Properties predicted by machine learning for possibly hypothetical materials:

| Formula | Symmetry | Theory | Optical reflectivity at photon energies below E_g |
|---|---|---|---|
| La2Ir2S9O33 | Cm | ML-r2SCAN | 0.0659 |